Estimates for ideal, clean interfaces

{"compound": "film of cubic LaPd3(111) on hexagonal TaB2(0001)", "method": "ML-predicted r²SCAN+rVV10", "interface separation energy [J/m2]": 3.7}
{"compound": "Pm-3m ThRh3(111) on P21/m HfS3(001)", "method": "ML-predicted r²SCAN+rVV10", "remark": "this method failed a lab check: work of separation", "interface separation energy [J/m2]": 1.8}